## BrCl$_2$KZr [C2/m]
ML-r2SCAN+rVV10 shifted to the HSE06 gap results
double refraction for 589 nm light: 1.3

## AcAt$_5$H$_6$Si$_2$ [Pmn2$_1$]
ML-r2SCAN shifted to the HSE06 gap with spin–orbit coupling results
double refraction for 589 nm light: 0.10

## Ba2Sr2NbGaO8 [Cmmm]
ML-r2SCAN shifted to the HSE06 gap results
double refraction for 589 nm light: 0.018

## Ba$_2$NpO$_6$Sc [C2/m]
ML-r2SCAN shifted to the HSE06 gap results
double refraction for 589 nm light: 0.023

## Mn$_5$H$_{13}$C$_{16}$SN$_3$ [P-4m2]
ML-r2SCAN+rVV10 shifted to the HSE06 gap results
double refraction for 589 nm light: 0.14

## AgNbRb$_2$S$_4$ [Fddd]
ML-r2SCAN+rVV10 shifted to the HSE06 gap results
double refraction for 589 nm light: 0.17

## HgO [I4/m]
ML-r2SCAN shifted to the HSE06 gap results
double refraction for 589 nm light: 0.23

## Sn5PbBr12 [C2/m]
ML-r2SCAN+rVV10 shifted to the HSE06 gap results
double refraction for 589 nm light: 0.13

## C9H6PO3 [P21/m]
ML-r2SCAN+rVV10 shifted to the HSE06 gap results
double refraction for 589 nm light: 0.4

## AuCl$_3$I$_4$Rb$_8$ [R-3m]
ML-r2SCAN+rVV10 shifted to the HSE06 gap results
double refraction for 589 nm light: 0.008

## C$_{16}$H$_{18}$Cl$_2$N$_2$OZn [P-1]
ML-r2SCAN+rVV10 shifted to the HSE06 gap results
double refraction for 589 nm light: 0.4

## In$_2$Se$_4$Sr [I422]
ML-r2SCAN+rVV10 shifted to the HSE06 gap results
double refraction for 589 nm light: 0.3

## H$_2$Ni$_2$S$_3$ [P-3m1]
ML-r2SCAN+rVV10 shifted to the HSE06 gap results
double refraction for 589 nm light: 0.4

## Ge$_2$Na$_4$S$_9$Sb$_2$ [Pnnm]
ML-r2SCAN shifted to the HSE06 gap with spin–orbit coupling results
double refraction for 589 nm light: 0.23

## HfLi$_3$Nb$_2$Se$_6$ [P-1]
ML-r2SCAN shifted to the HSE06 gap results
double refraction for 589 nm light: 1.0

## BrCl$_{21}$K$_3$Li$_7$Re$_3$ [P4/nmm]
ML-r2SCAN shifted to the HSE06 gap results
double refraction for 589 nm light: 0.03